Neural-network predictions.

Calculations on an Os₃Rh/a-SiO₂ stack with ML-r²SCAN (remark: a learned potential made the glass) yield an unrelaxed work of separation of 0.76 J/m².

With ML-r2SCAN with HSE06 band edges, we obtain for Hf₂Pd/GaAs(110) (remark: this method failed a lab check) an n-type Schottky barrier height of 0.43 eV.

Calculations on Sc₃In/Si(100), with Bi segregation with ML-r²SCAN yield an interfacial energy per unit area (γ_int) of -0.41 J/m².

With ML-r²SCAN, we obtain for the (100) surface of Nb8AlSb5 in I422 a surface energy of 1.42 J/m².